Machine-learning estimates for known or invented materials (not simulated directly).

| compound | space group | case | functional | remark | result |
|---|---|---|---|---|---|
| MoBeLa2O6(10-10) surface | P63 | - | ML-RPBE | - | ΔE_OH* (RPBE) -1.08 eV |
| WS2(0001)/B6P(01-12) junction | - | - | ML-r2SCAN+rVV10 with HSE06 band edges | - | valence band offset of WS2 with respect to B6P 1.61 eV |
| Nb5BiNa6F36 | P1 | Nb vacancy (V_{Nb}) diffusion, ion charge: 2, path: the easiest | ML-r2SCAN on a learned potential's paths | - | migration energy barrier 2.07 eV |
| SnGaAg3O5 | C2/m | - | ML-r2SCAN+U+rVV10 | - | formation energy -1.20 eV atom⁻¹ |
| GaMg3 | I4/mmm | - | ML-DFT (r2SCAN) | - | formation energy -0.06 eV atom⁻¹ |
| ZnSiO3 | Ibam | - | ML-DFT (r2SCAN) | - | static ε_r 5.82 |
| Ba3Sc2WO9 | P-3m1 | - | ML-r2SCANh | - | static ε_r 32.4 |
| MoUK2O7 | P21/c | - | ML-DFT (r2SCAN) | - | electronic contribution to the dielectric constant from r2SCAN 3.25 |
| Au2PbF8 | I-4 | - | ML-DFT (r2SCAN) | - | electronic dielectric constant 3.18 |
| CrUO3 | Cc | - | ML-r2SCAN+U | - | modulus of rigidity (G) 68 GPa |
| SiAs2 | Pnma | - | ML-r2SCAN+rVV10 | - | electron effective mass m* 0.33 m0 |
| a-Si27.6Ta4.9O67.5 | - | - | ML-DFT (r2SCAN) | a learned potential made the glass | predicted E_gap (incl. tail states) 4.47 eV |